Properties predicted by machine learning for known or invented materials (not simulated directly):

## AsVPSe [R3m]
ML-r²SCAN results
Drude plasma frequency: 1.93 eV

## orthorhombic CsSnSb [Pnma, no. 62]
ML-r²SCAN+rVV10 results
electron band mass: 0.67 m_e

## cubic Laves phase ZrW2 (100) covered by fcc Au (100)
ML-r²SCAN+rVV10 results
remark: this method failed a lab check
work of separation (WoS): 4.30 J m⁻²

## rutile-structured SnO2 (110)/AgMg (110) interface
ML-r²SCAN+rVV10 results
remark: this method failed a lab check
interfacial cleavage energy: 1.92 J m⁻²

## Fe(110) on HfO2(001) (tetragonal zirconia structure)
ML-r²SCAN+rVV10 with HSE06 band edges results
Schottky barrier to the conduction band: 1.85 eV

## two-layer ZnBi2O4 slab
ML-r²SCAN+rVV10 results
remark: this method failed a lab check
reversible work of separation per unit interface area: 0.448 J m⁻²

## MoSi2-type TaNi2 (001) covered by hexagonal Ta2AlC (0001)
ML-r²SCAN+rVV10 results
remark: this method failed a lab check
work of separation (WoS): 5.58 J m⁻²

## amorphous W82Al18 oxide
ML-r²SCAN results
remark: a learned potential made the glass
DC dielectric constant: 8.9

## cubic HfO2 (111) covered by trigonal Sm2O2S (0001)
ML-r²SCAN+rVV10 results
remark: this method failed a lab check
work of separation (WoS): 2.22 J m⁻²

## tetragonal BaTbRh2N2 [P-4m2, no. 115]
ML-r²SCAN results
shear modulus: 54 GPa

## monoclinic Ba4Ca3Ti3Nb2O21 [Pc, no. 7]
ML-HSE06 results
predicted band gap: 3.84 eV

## L21 Co2FeGa (110)/rock-salt MgO (100), fit 2
ML-r²SCAN+rVV10 with HSE06 band edges results
remark: this method failed a lab check
Schottky barrier to the conduction band: 3.71 eV

## amorphous Si72Y28 oxide
ML-r²SCAN results
remark: a learned potential made the glass
formation energy per atom: -3.15 eV/atom

## glassy AlBSiOxNy (Al:B:Si = 62:20:18, O:N = 75:25)
ML-r²SCAN+rVV10 results
remark: a learned potential made the glass
elastic modulus: 144 GPa

## Si0.6875Ge0.3125/Zn0.375Cd0.625S on In0.625Ga0.375P(001)
ML-HSE06 + spin-orbit coupling results
remark: this method failed a lab check
valence band lineup (Si0.6875Ge0.3125 measured from Zn0.375Cd0.625S): 1.51 eV

## cubic ordered Sn0.5Ge1.5Se [F-43m, no. 216]
ML-HSE06+D3 results
predicted band gap: 0.56 eV